Estimates from a network trained on simulations for materials that may not exist (not simulated directly).

amorphous Mo77La18Al5 oxide / ML-r2SCAN with HSE06's shift (remark: a learned potential made the glass; this method failed a lab check) / predicted band gap energy by the Tauc method: 4.11 eV